Within ML-r²SCAN, a Vac_N⁰ center in N₅P₃ (#14) (nitrogen chemical potential at its upper limit) is found to have a defect formation enthalpy ΔHf of 2.3 eV. the junction between Zn₀.₈₇₅Mg₀.₁₂₅O and Al₀.₈₁₂₅In₀.₁₈₇₅N, pseudomorphic on MgS(0001) was studied in ML-HSE06+SOC (remark: this method failed a lab check), where its valence band step from In₀.₁₈₇₅Al₀.₈₁₂₅N to Mg₀.₁₂₅Zn₀.₈₇₅O equals 0.3 eV. CaScAl5Sb4Rh7 (P4/mmm) was studied in ML-r²SCAN, where its average linear thermal expansion coefficient at 300 K equals 11 ×10⁻⁶ K⁻¹. F₂₂MgMn₄Rb₁₂ (#167) was studied in ML-r2SCAN+U, where its bulk modulus equals 39 GPa. HfN₃Pb₃Ti₃Zr₂ (#87) was studied in ML-r²SCAN, where its shear elastic modulus equals 47 GPa. Within ML-r2SCAN, quasi-harmonic to first order, Ge₃N₅Sc (#61) is found to have a r²SCAN orientation-averaged coefficient of linear thermal expansion at 300 K of 4 ×10⁻⁶ K⁻¹. Within ML-r2SCAN+rVV10, a (111)-oriented Ag₂SbY₅ surface (#38) is found to have a workfunction of 3.2 eV. Sc4Pt5Cu (P4/mmm) was studied in ML-r²SCAN, where its shear elastic modulus equals 51 GPa. AsCdInS (#8) (temperature: 300) was studied in ML-r²SCAN, where its lattice contribution to the thermal conductivity at 300 K (directional average, single isotope per element, r2SCAN + BTE) equals 11 W/(m·K). BaNi₆Sb₄ (#187) was studied in ML-r²SCAN, where its estimated band gap equals 0.0 eV. the Cu(111)–ML SnS₂ interface was studied in ML-r2SCAN+rVV10 with HSE06 band edges (remark: this method failed a lab check), where its Schottky barrier height for electrons equals 0.3 eV. As₅Ba₃S₂₀Sn₂Tl₅ (#186) was studied in ML-r2SCAN+rVV10, where its ΔEf equals -0.7 eV atom⁻¹. the WIr/In₂AsP(110) metal-semiconductor junction was studied in ML-r2SCAN with HSE06 band edges (remark: this method failed a lab check), where its Schottky barrier height for electrons equals -0.1 eV. V on Zr's site in Ag2Zr(SeO3)2F2 (Cmce) was studied in ML-r2SCAN with HSE06 band edges (remark: further charges may be stable), where its E(0/−) - E_VBM equals 1.6 eV. Cs₃Cu₆Si₂Te₁₂V (#4) was studied in ML-r2SCAN, averaged at 300 K, over all directions, where its ⟨mh*⟩ equals 1.6 m0. a-Ge₀.₄₅W₀.₃₆Sb₀.₁₉ was studied in ML-r²SCAN (remark: a learned potential made the glass), where its static dielectric constant equals 22.